Neural-network predictions for known or invented materials (not first-principles results):

ML-r2SCAN+rVV10 run on SnIn₂S₄ (I4/m, tetragonal) finished: specific heat at constant volume at 298 K = 0.337 J/(g K)
ML-r2SCAN run on CoZnO₂ (P6₃/mmc, hexagonal) finished: specific heat at constant volume at 298 K = 0.518 J/(g K)
ML-r2SCAN run on Hf₃CO₈ (R3, rhombohedral) finished: specific heat at constant volume at 298 K = 0.313 J/(g K)
ML-r2SCAN run on Hf3W (Fm-3m) finished: specific heat at constant volume at 298 K = 0.134 J/(g K)